Approximate values from a learned model for known or invented materials.

We ran ML-r²SCAN+rVV10 on rhombohedral Ba3Te2 [R-3m] and found that its formation energy is -1.6 eV per atom.